# Output of a DFT surrogate for possibly hypothetical materials (not simulated directly)

Calculations on the (131) surface of DySc2In3Se6 (C2/m) with ML-r²SCAN+rVV10 (remark: 4f levels left out) yield an estimated gap at face of 0.4 eV.